The ML-estimated microhardness of K2Cd3Si7P12 is 1026 HV.